{"formula": "Mg2Mo3O8", "sg": "P63mc", "xc": "ML-r²SCAN+U", "vib. free energy (600 K) [meV per atom]": -13}